Estimated by a model fitted to DFT

{"compound": "HgIn(011̄2) [R3̄m] deposited on Pt(111) [Fm3̄m]", "method": "ML-r2SCAN+rVV10", "work of separation [J/m²]": 2.94}
{"compound": "Ni₃N(0001) [P6₃22] deposited on CoB(001) [Pnma]", "method": "ML-r2SCAN+rVV10", "work of separation [J/m²]": 4.62}
{"compound": "Ni(001) on Pd2Si(10−11) (Fe2P structure)", "method": "ML-r2SCAN+rVV10", "remark": "this method has passed no lab check, and failed one on pairs that react", "work of separation [J/m²]": 3.45}
{"compound": "I4/mcm Pt3Ge(112) on P63/m Si3N4(10-10)", "method": "ML-r2SCAN+rVV10", "remark": "this method failed a lab check: work of separation", "work of separation [J/m²]": 2.55}
{"compound": "Pmmn TaNi3(100) on Pna21 MgSiN2(100)", "method": "ML-r2SCAN+rVV10", "remark": "this method failed a lab check: work of separation", "work of separation [J/m²]": 2.94}
{"compound": "Pm-3m MgPd(110) on F-43m AlP(110)", "method": "ML-r2SCAN+rVV10", "remark": "this method failed a lab check: work of separation", "work of separation [J/m²]": 1.71}
{"compound": "BaHCl(001) [P4/nmm] deposited on MgTe₂(100) [Pa3̄]", "method": "ML-r2SCAN+rVV10", "work of separation [J/m²]": 0.23}
{"compound": "P63/mmc Ti2GaN(10-11) on Fm-3m YSb(100)", "method": "ML-r2SCAN+rVV10", "work of separation [J/m²]": 1.4}
{"compound": "Ca₂AsI(101̄4) [R3̄m] deposited on ZnTe(100) [F4̄3m]", "method": "ML-r2SCAN+rVV10", "work of separation [J/m²]": 0.93}
{"compound": "Sb₂Te(0001) [P3̄m1] deposited on BiOF(001) [P4/nmm]", "method": "ML-r2SCAN+rVV10", "remark": "this method failed a lab check: work of separation", "work of separation [J/m²]": 0.28}
{"compound": "CuGaS₂(110) [I4̄2d] deposited on CsAu(110) [Pm3̄m]", "method": "ML-r2SCAN+rVV10", "work of separation [J/m²]": 0.72}
{"compound": "PdCoO₂(0001) [R3̄m] deposited on LiZnN(110) [F4̄3m]", "method": "ML-r2SCAN+rVV10", "remark": "this method failed a lab check: work of separation", "work of separation [J/m²]": 3.06}
{"compound": "P-31c Ti3O(10-10) on Pnma TcP3(100)", "method": "ML-r2SCAN+rVV10", "remark": "this method failed a lab check: work of separation", "work of separation [J/m²]": 3.39}
{"compound": "Fm-3m HfO2(110) on R-3c NaNO3(10-11)", "method": "ML-r2SCAN+rVV10", "work of separation [J/m²]": 0.87}
{"compound": "BaPbO₃(110) [Imma] deposited on HfS₂(0001) [P3̄m1]", "method": "ML-r2SCAN+rVV10", "work of separation [J/m²]": 0.23}
{"compound": "P6/mmm YSi2(10-10) on P6/mmm VB2(10-11)", "method": "ML-r2SCAN+rVV10", "work of separation [J/m²]": 2.33}
{"compound": "Sr-ended SrSnO₃(010)/Ir(001) interface", "method": "ML-r2SCAN+rVV10", "remark": "this method failed a lab check: a work of adhesion's change between two substrates", "work of separation [J/m²]": 1.2}
{"compound": "Fe(111) [Im3̄m] deposited on YAlO₃(100) [Pnma]", "method": "ML-r2SCAN+rVV10", "remark": "this method failed a lab check: work of separation", "work of separation [J/m²]": 1.36}
{"compound": "VTc(110) [Pm3̄m] deposited on Ag₂F(101̄0) [P3̄m1]", "method": "ML-r2SCAN+rVV10", "work of separation [J/m²]": 2.73}
{"compound": "ZnF₂(110)/RuAl(110) interface", "method": "ML-r2SCAN+rVV10", "remark": "this method failed a lab check: a work of adhesion's change between two substrates", "work of separation [J/m²]": 0.86}
{"compound": "HfIr₃(110) [Pm3̄m] deposited on BAs(110) [F4̄3m]", "method": "ML-r2SCAN+rVV10", "remark": "this method failed a lab check: work of separation", "work of separation [J/m²]": 4.09}
{"compound": "LaRh₂(110) [Fd3̄m] deposited on LiGa(111) [Fd3̄m]", "method": "ML-r2SCAN+rVV10", "work of separation [J/m²]": 2.27}
{"compound": "YIr₂(110) [Fd3̄m] deposited on Os(0001) [P6₃/mmc]", "method": "ML-r2SCAN+rVV10", "work of separation [J/m²]": 4.52}
{"compound": "FeSe₂(101) [Pnnm] deposited on Ga₂O₃(100) [C2/m]", "method": "ML-r2SCAN+rVV10", "work of separation [J/m²]": 0.43}
{"compound": "Im-3m Na(110) on Imma Zn2SnO4(010) [spinel (110)]", "method": "ML-r2SCAN+rVV10", "remark": "this method failed a lab check: work of separation", "work of separation [J/m²]": 2.31}
{"compound": "KrF₂(101) [I4/mmm] deposited on NaErS₂(0001) [R3̄m]", "method": "ML-r2SCAN+rVV10", "work of separation [J/m²]": 0.66}
{"compound": "Bi₂Se₃(0001) [R3̄m] deposited on RbDyS₂(0001) [R3̄m]", "method": "ML-r2SCAN+rVV10", "work of separation [J/m²]": 0.28}
{"compound": "YB₆(111) [Pm3̄m] deposited on GeO₂(101̄0) [P3₁21]", "method": "ML-r2SCAN+rVV10", "remark": "this method failed a lab check: work of separation", "work of separation [J/m²]": 2.51}
{"compound": "HfSe₃(001) [P2₁/m] deposited on CuInS₂(110) [I4̄2d]", "method": "ML-r2SCAN+rVV10", "work of separation [J/m²]": 0.42}
{"compound": "Cmcm VB(010) on I41md NbAs(103)", "method": "ML-r2SCAN+rVV10", "work of separation [J/m²]": 3.7}
{"compound": "Pm-3m YZn(100) on P63/mmc NiSb(10-11)", "method": "ML-r2SCAN+rVV10", "work of separation [J/m²]": 3.17}
{"compound": "W₂B(101) [I4/mcm] deposited on Ti(101̄1) [P6₃/mmc]", "method": "ML-r2SCAN+rVV10", "work of separation [J/m²]": 5.68}